Output of a DFT surrogate for materials that may not exist (not simulated directly)

| crystal | symmetry | method | bulk modulus B [GPa] |
|---|---|---|---|
| thorium tin oxide (Th₆SnO₁₁) | I4₁md, No. 109 | ML-r²SCAN+rVV10 | 139 |